Zr4GaGeC2 [P-6m2, hexagonal] / ML-DFT (PBEsol) / bulk resistivity at room temperature: 24 micro-ohm cm
Y18Ag12P10Se5S15 [P6_3/mmc, hexagonal] / ML-DFT (PBEsol) / bulk resistivity at room temperature: 60 micro-ohm cm
Cu2HfIn [Fm-3m] / ML-r2SCAN meta-GGA / bulk resistivity at room temperature: 12 micro-ohm cm
La8Ag2Se4SO [Pmc2_1, orthorhombic] / ML-r2SCAN meta-GGA / bulk resistivity at room temperature: 116 micro-ohm cm
Ta14BiPt5Se10 [P6_3/mmc, hexagonal] / ML-r2SCAN meta-GGA / bulk resistivity at room temperature: 181 micro-ohm cm
Hf2Zn7Pd5 [Amm2, orthorhombic] / ML-r2SCAN meta-GGA / bulk resistivity at room temperature: 37 micro-ohm cm
BaN2 [I4/mmm, tetragonal] / ML-r2SCAN meta-GGA / bulk resistivity at room temperature: 45 micro-ohm cm
RbSc3Bi4 [P4/mmm, tetragonal] / ML-DFT (PBEsol) / bulk resistivity at room temperature: 37 micro-ohm cm
Tl2ZnGePtW [Cmcm, orthorhombic] / ML-r2SCAN meta-GGA / bulk resistivity at room temperature: 57 micro-ohm cm
Mg2ZrIr2Ag [Pm] / ML-r2SCAN meta-GGA / bulk resistivity at room temperature: 18 micro-ohm cm
PdIrTeO6 [P-31c] / ML-r2SCAN meta-GGA / bulk resistivity at room temperature: 71 micro-ohm cm
CrSn2Pd14Ru3 [P4/mmm, tetragonal] / ML-r2SCAN meta-GGA / bulk resistivity at room temperature: 39 micro-ohm cm
Li2AgGa [F-43m, cubic] / ML-r2SCAN meta-GGA / bulk resistivity at room temperature: 8 micro-ohm cm
Ca7Fe14Ni8Te6Pt2 [Cmcm, orthorhombic] / ML-r2SCAN meta-GGA / bulk resistivity at room temperature: 73 micro-ohm cm
Hf3Ti2SnW8 [P-6m2, hexagonal] / ML-DFT (PBEsol) / bulk resistivity at room temperature: 34 micro-ohm cm
Cr4AsTe3 [Pm-3m] / ML-r2SCAN meta-GGA / bulk resistivity at room temperature: 40 micro-ohm cm
Zr4BN3 [Pm-3m, cubic] / ML-r2SCAN meta-GGA / bulk resistivity at room temperature: 23 micro-ohm cm
MgIn3 [Pm-3m, cubic] / ML-DFT (PBEsol) / bulk resistivity at room temperature: 8 micro-ohm cm
Sc2ReIr3 [P63/mmc] / ML-r2SCAN meta-GGA / bulk resistivity at room temperature: 52 micro-ohm cm
Ca2Pt7AgP3 [Pm, monoclinic] / ML-r2SCAN meta-GGA / bulk resistivity at room temperature: 70 micro-ohm cm
YSc2S4 [P-62c] / ML-r2SCAN meta-GGA / bulk resistivity at room temperature: 83 micro-ohm cm
Hf2SiC [P63/mmc] / ML-r2SCAN meta-GGA / bulk resistivity at room temperature: 19 micro-ohm cm
Sn5Ge4 [I-4m2] / ML-r2SCAN meta-GGA / bulk resistivity at room temperature: 35 micro-ohm cm
Y5CdTe4 [I4/m, tetragonal] / ML-r2SCAN meta-GGA / bulk resistivity at room temperature: 53 micro-ohm cm